# Predictions of a model fitted to DFT (not first-principles results)

We ran ML-r2SCAN meta-GGA on lithium thioantimonate (No. 121) and found that its longitudinal wave velocity is 4.48 km/s.

When Nb4SiGeC2 (No. 187) is calculated with ML-r2SCAN meta-GGA, the longitudinal wave velocity is 6.90 km/s.